Surrogate-model predictions

Formula  Case  Functional  Binding energy (positive if they attract) (B_Si(-1) + Co_i(0) → B_Si–Co_i(-1)) [eV]
4H-SiC  interstitial cobalt beside boron substituting for silicon  estimated HSE06  0.9